Approximate values from a learned model for materials that may not exist (not calculations)

Ca4MgIr2ICl (R3, rhombohedral) by ML-HSE06 hybrid DFT => estimated band gap E_g 0.21 eV
β-AlIn0.5Ga0.5O3/β-Al1.25In0.25Ga0.5O3 heterostructure, coherently strained to (−201)-oriented β-Al1.5In0.5O3 by an ML model of a dielectric-dependent hybrid+SOC (remark: this method failed a lab check) => valence band lineup (β-AlIn0.5Ga0.5O3 measured from β-Al1.25In0.25Ga0.5O3) 0.38 eV
indium phosphide/AlAsP (P content 37.5%) heterostructure, coherently strained to (001)-oriented In0.8125Ga0.1875P by ML-HSE06+SOC (remark: this method failed a lab check) => conduction band lineup (AlAs0.625P0.375 measured from InP) 0.14 eV
CsTbZnSe3 (Cmcm, orthorhombic), Ag_Se by ML-DD-RSH-CAM (remark: further charges may be stable; 4f levels left out) => ε(+1/0) − E_v 2.38 eV
Ag2ZrTe3O12 (C2/m, monoclinic) by ML-HSE06 hybrid DFT => electronic dielectric constant 3.79
Y4Mg3AgRh4 (P4/mmm, tetragonal), (110) face by ML-r2SCAN meta-GGA => electron work function 3.55 eV
Hf3TiS4 (R-3m, rhombohedral), (0001) face by ML-BEEF-vdW, on RPBE's structures => H adsorption energy (BEEF-vdW) -0.69 eV
Nb2ZnSiTe2Se2 (C2, monoclinic), v_Se by ML-HSE06 hybrid DFT (remark: further charges may be stable) => acceptor ionization energy (0/-1) 0.64 eV
Ba4TlBiP2 (P4mm, tetragonal) by ML-r2SCAN+rVV10 (remark: without LO-TO splitting) => highest Γ-point phonon frequency 244 cm⁻¹
Ag3Au5 (Cmmm, orthorhombic), (110) face by ML-RPBE => electron work function 4.52 eV
amorphous Ti71La29 oxide by ML-r2SCAN+rVV10 (remark: a learned potential made the glass) => E 106 GPa
amorphous Ti43Hf26Zr20Y11 oxide by ML-r2SCAN meta-GGA (remark: a learned potential made the glass) => static dielectric constant 23.9
CdZnTe2(110) contacted by ytterbium by ML-r2SCAN meta-GGA => interface energy -3.13 J/m²
AlSn2Pd15 (P-1, triclinic), (01-2) face by ML-r2SCAN meta-GGA => electron work function 4.91 eV
Ge-S-Ga-As glass (33 at.% S, 23 at.% Ga and 9 at.% As, balance Ge) by an ML model of a learned potential => volumetric mass density 4.11 g/cm^3
SmYO3 (Pnma) by ML-r2SCAN meta-GGA (remark: 4f levels left out) => estimated band gap E_g 5.13 eV
Hf4BN2 (Cmcm), (130) surface by ML-r2SCAN meta-GGA => r²SCAN ΔE_ads(Cl) -3.23 eV
Na3Ge3TaSi2S14 (P1, triclinic), (101) face by ML-r2SCAN meta-GGA => specific surface energy 0.28 J/m²
NaAgAl2Se4 (I-4, tetragonal), (110) face by ML-r2SCAN meta-GGA => specific surface energy 0.46 J/m²
S-Se-As-Sb-Si glass (21 at.% Se, 10 at.% As, 8 at.% Sb and 3 at.% Si, balance S) by ML-r2SCAN+D3 (remark: a learned potential made the glass) => estimated electronic band gap ignoring tail states 1.76 eV
β-(Al0.625Ga0.375)2O3/β-(Al0.75In0.25)2O3 heterostructure, coherently strained to (−201)-oriented β-Al0.75Ga1.25O3 by an ML model of a dielectric-dependent hybrid+SOC (remark: this method failed a lab check) => valence band lineup (β-Al1.25Ga0.75O3 measured from β-Al1.5In0.5O3) -0.32 eV
Zn4TeSe3 (Pmm2) by ML-r2SCAN and r2SCAN+rVV10 => electronic dielectric constant 6.82
Y3AuIn3 (C2/m, monoclinic), (001) face by ML-r2SCAN meta-GGA => electron work function 3.73 eV
Ag2La2PoO6 (C2/m) by ML-HSE06 hybrid DFT => estimated band gap E_g 3.12 eV